## Ni6Bi2Pb2O15 (space group No. 146)
ML-r2SCAN+U results
bulk modulus B: 151 GPa

## LuZr on amorphous HfO2
ML-r2SCAN results
remark: a learned potential made the glass
rigid work of separation: 3.90 J/m2

## CsScO2 (space group No. 41)
ML-r2SCAN+rVV10 results
E_form: -2.94 eV/atom

## K7Na8Fe2Ni14AgO32 (space group No. 14)
ML-r2SCAN+U results
effective mass of electrons: 7.1 m_e

## junction between AlSb0.875As0.125 and Al0.625In0.375As (substrate: InP(001))
ML-HSE06 + SOC results
remark: this method failed a lab check
valence band offset ΔEv (positive if lower in the second layer): 0.67 eV

## Ti7MnGa16Si8 (space group No. 160), (0001) face
ML-r2SCAN results
γ_surf: 1.09 J/m2

## crystalline Hf3AlC4 gate electrode on a-HfO2, with 7 interfacial O atoms per nm²
ML-r2SCAN results
remark: a learned potential made the glass
rigid work of separation: 2.73 J/m2

## AgPO2 (space group No. 5), (001) face
ML-r2SCAN results
ionization energy: 5.58 eV

## Si2O(BO3)2 (space group No. 34)
ML-r2SCAN+rVV10 results
effective mass of electrons: 0.67 m_e

## I41/a CaZnF4(001) on C2/m As2Te3(001)
ML-r2SCAN+rVV10 with HSE06 band edges results
valence band offset ΔEv (positive if lower in the substrate): -5.32 eV

## Na4SrCd3As3PBr24 (space group No. 149)
ML-r2SCAN+rVV10 results
effective mass of electrons: 1.10 m_e

## LaCu2 (0001) (P6/mmm)/Sr3As4 (010) (Fdd2)
ML-r2SCAN+rVV10 results
remark: this method failed a lab check
work of interfacial separation: 1.58 J/m2

## Sc4NiAl12 (space group No. 229)
ML-r2SCAN results
E_form: -0.46 eV/atom

## CoIrP4 (space group No. 4)
ML-PBEsol results
estimated Eg: 0.42 eV

## YB2 on Ge(110)
ML-r2SCAN with HSE06 band edges results
remark: this method failed a lab check
Ec − EF at the interface: 0.54 eV

## Pr2MgSn4 (space group No. 62), paired Sn-on-Pr and Pr-on-Sn antisites, charge: 0
ML-r2SCAN results
E_f (close antisite pair): 2.10 eV